MgS (100) (Fm-3m)/Xe (111) (Fm-3m) | ML-r2SCAN+rVV10 | interface dipole potential 0.30 eV
TaRb2F6 (P21/c) | ML-r2SCAN+rVV10 shifted to the HSE06 gap | long-wavelength birefringence 0.0118